Ir<sub>3</sub>Mo<sub>2</sub>Ag<sub>8</sub>Ga<sub>3</sub>In (I-4m2) by ML-DFT (r2SCAN) => estimated band gap 0.0 eV